triclinic Rb$_2$HgB$_9$Se$_9$ in P$\bar{1}$, no. 2 by ML-r²SCAN, quasi-harmonic to first order → mean linear thermal expansion at 300 K by r2SCAN 19.0 10⁻⁶/K
hexagonal La$_4$SnGeN$_2$ in P$\bar{6}$m2, no. 187 by ML-DFT (r2SCAN) → energy of formation -1.13 eV per atom
orthorhombic SrIrGe$_3$ (strontium iridium germanide) in Cmmm, no. 65 by ML-DFT (r2SCAN) → bulk modulus 90 GPa
Ga(010) bonded to Al$_2$SiO$_5$(101) (andalusite structure) by ML-r²SCAN+rVV10 with HSE06 band edges → electron barrier 2.80 eV
amorphous Al59Sr35Si6 oxide by ML-r²SCAN+rVV10 (remark: a learned potential made the glass) → Young's modulus 83 GPa
orthorhombic ZnAc$_2$Te$_4$ (zinc actinium telluride) in Cmcm, no. 63, (100) slab, from the bulk band edges by ML-hybrid DFT (HSE06) → ionization potential 5.69 eV
monoclinic IrB$_2$H in P2/c, no. 13 by ML-DFT (r2SCAN) → bulk modulus 95 GPa
Fr3Tl2Cu5F15 in I4/mcm by ML-DFT (r2SCAN) → mean electron mass 4.1 electron masses
CdSe/In$_{0.3125}$Ga$_{0.6875}$As$_{0.1875}$Sb$_{0.8125}$ grown on In$_{0.25}$Al$_{0.75}$As(001) by ML-HSE06 + spin-orbit coupling (remark: this method failed a lab check) → hole barrier from the first layer into the second -1.57 eV
monoclinic CaGe$_3$TeO$_9$ in P2$_1$, no. 4, antisite Ge on the Ca sublattice (Ge$_\text{Ca}$), growth conditions giving the lowest defect formation energy by ML-r²SCAN with HSE06 band edges (remark: further charges may be stable) → formation energy with Fermi level in mid gap 1.64 eV
InAlAs (In fraction 0.3125)/InAsP (P fraction 0.9375) grown on Hg$_{0.3125}$Mg$_{0.6875}$Se(110) by ML-HSE06 + spin-orbit coupling (remark: this method failed a lab check) → electron barrier from the first layer into the second -0.43 eV
Y5GaSe4 in I4/m, (110) surface by ML-r²SCAN+rVV10 → work function 2.54 eV
BaSrMg2Si2 in Pnma by ML-r²SCAN+rVV10 → predicted band gap 0.05 eV
S in Pd at 650 K by ML-DFT (r2SCAN) → free energy of segregation to grain boundaries -1.07 eV
N(111) (Fd$\bar{3}$m)/CuCl(100) by ML-r²SCAN+rVV10 with HSE06 band edges → valence offset (film less substrate) -3.39 eV
triclinic Ca$_{12}$V$_7$MoO$_{32}$ (calcium vanadium molybdenum oxide) in P1, no. 1, (100) slab by ML-DFT (r2SCAN) → surface energy 0.71 J/m²